Estimates, from a fitted model

# ML-estimated bulk modulus [GPa]
SrCoGe3: 76
NaAlGe3O8: 78
Mg3Ga7AgS14: 53
K2FeC5N6O: 23.2
Gd3TlO6: 139
Er2MgAl8Cr2: 95
Ba0.92Ni4Sb2.6Si9.4: 110
Mn3N: 149
MgSb2: 34.5
Ge3OsRe: 209
O5Rh4: 227
AsPdSeO: 39.7
Ir3O (P-6m2, no. 187): 319
CuSnO3 (Pmma): 64
SrSF8: 22.7
Si5B24Ir10: 270